# Machine-learning estimates for materials that may not exist (not calculations)

ML-DFT (r2SCAN) gives ZrCu3Si2 (C2/m) a reflectance (550 nm) of 49.8 %.
ML-hybrid DFT (HSE06) predicts that Mn(HSO4)2·H2O (P21/c) has an estimated least direct gap of 6.51 eV.
ML-DFT (r2SCAN) predicts that RbGaS2 (I-42d) has a volume of 27.0 Å³/atom.
ML-r²SCAN+SOC gives In3Lu5O12 (Ia-3d) a valence spin splitting coefficient α of 0.0000 eV Å.